* orthorhombic AgY2Sr9Cs2As9 in Pnma, (120) surface: ML-DFT (r2SCAN) adsorption energy of Cl by r2SCAN -2.39 eV
* tetragonal VCuMn in I4mm, (110) surface: an ML model of the study of adsorption in HSE06+D4 (starting from r2SCAN's structures) adsorption energy of OH by HSE06+D4 -1.51 eV
* hexagonal B2PdN in P6_3/mmc, (10-10) surface: ML-RPBE adsorption energy of OH by RPBE -0.91 eV
* tetragonal Nb8Fe4Tb in I4/mmm, (100) surface: an ML model of the study of adsorption in HSE06+D4 (starting from r2SCAN's structures) adsorption energy of H by HSE06+D4 -1.23 eV
* Sc2ZrMoN4 in Pmmn, (101) surface: ML-RPBE adsorption energy of CO by RPBE -1.91 eV
* hexagonal BiNiPa in P-6m2, (11-28) surface: an ML model of the study of adsorption in HSE06+D4 (starting from r2SCAN+rVV10's structures) adsorption energy of O by HSE06+D4 -2.51 eV
* hexagonal Sc2OS in P-62m, (11-22) surface: ML-DFT (r2SCAN) adsorption energy of S by r2SCAN -3.51 eV
* hexagonal Ta3Se4 in P6_3/m, (10-10) surface: ML-RPBE adsorption energy of N by RPBE -1.99 eV
* rhombohedral AlFe3Sc2 in R-3m, (0001) surface: an ML model of the study of adsorption in HSE06+D4 (starting from r2SCAN's structures) adsorption energy of S by HSE06+D4 -3.37 eV
* Li2H3C6O4SCl in P21/c, (010) surface: ML-DFT (r2SCAN) adsorption energy of COOH by r2SCAN 0.00 eV
* monoclinic AgYbBaS3 in C2/m, (110) surface: ML-RPBE adsorption energy of O by RPBE 1.48 eV
* orthorhombic PtCoZr2 in Pmc2_1, (102) surface: ML-RPBE adsorption energy of C by RPBE 1.54 eV
* tetragonal Ga2Nb9La in I4_1/amd, (001) surface: ML-RPBE adsorption energy of OH by RPBE -1.65 eV
* orthorhombic Cu4Ca3 in Immm, (001) surface: ML-RPBE adsorption energy of Cl by RPBE -2.60 eV
* SrZnGaAg5 in Immm, (101) surface: ML-RPBE adsorption energy of H by RPBE 0.02 eV
* monoclinic GaRbO3 in C2/m, (11-1) surface: ML-DFT (r2SCAN) adsorption energy of Cl by r2SCAN -0.14 eV
* monoclinic AlRhGe in P2_1/m, (100) surface: ML-DFT (r2SCAN) adsorption energy of CO by r2SCAN -0.62 eV
* cubic LiNa2O4 in Fd-3m, (100) surface: ML-RPBE adsorption energy of H by RPBE -1.49 eV
* orthorhombic Cu2Ru5Hf in Pma2, (001) surface: ML-RPBE adsorption energy of H by RPBE -0.24 eV
* tetragonal In3ON3 in I-4, (001) surface: ML-RPBE adsorption energy of O by RPBE 1.65 eV
* Ni13UO14 in R-3, (3-1-24) surface: an ML model of the study of adsorption in HSE06 (starting from r2SCAN's structures) adsorption energy of CO by HSE06 -1.28 eV
* trigonal TaSc2FeS6 in P-31m, (2-1-12) surface: ML-RPBE adsorption energy of H by RPBE 0.19 eV
* YCu2Al3 in P6/mmm, (0001) surface: ML-RPBE adsorption energy of S by RPBE -2.35 eV
* orthorhombic NiRuB in Cmcm, (111) surface: ML-DFT (r2SCAN) adsorption energy of H2O by r2SCAN -0.60 eV
* tetragonal Ga4Co5Mo in P4/mmm, (001) surface: ML-RPBE adsorption energy of H2O by RPBE -0.18 eV
* orthorhombic Cr7Ge in Pmma, (011) surface: an ML model of the study of adsorption in HSE06+D4 (starting from r2SCAN's structures) adsorption energy of H by HSE06+D4 -0.97 eV
* orthorhombic Ag2Mg10Y in Fmmm, (100) surface: an ML model of the study of adsorption in HSE06+D4 (starting from r2SCAN's structures) adsorption energy of H by HSE06+D4 -0.71 eV
* tetragonal In3Pd4MgBa2 in P-4m2, (111) surface: ML-DFT (r2SCAN) adsorption energy of OH by r2SCAN -1.40 eV
* orthorhombic PbB2O4 (lead metaborate) in Pnma, (001) surface: an ML model of the study of adsorption in HSE06+D4 (starting from r2SCAN's structures) adsorption energy of F by HSE06+D4 1.68 eV
* orthorhombic PtMg2Ca in Cmcm, (010) surface: ML-DFT (r2SCAN) adsorption energy of CO by r2SCAN -1.04 eV
* trigonal ReV2Al13Nb2Sc in P-3m1, (01-12) surface: ML-RPBE adsorption energy of H by RPBE -0.51 eV
* cubic Rh2PtSn6Zr7 in F-43m, (211) surface: ML-RPBE adsorption energy of CO by RPBE -2.04 eV